Machine-learning estimates for real and hypothetical materials

TaCoCuIn (F-43m), (110) surface by ML-r2SCAN => workfunction 4.66 eV
orthorhombic Np1 Ra2 Se12 Si4 Tl3 (Cmmm) by ML-r2SCAN+rVV10 => formation energy per atom -1.02 eV/atom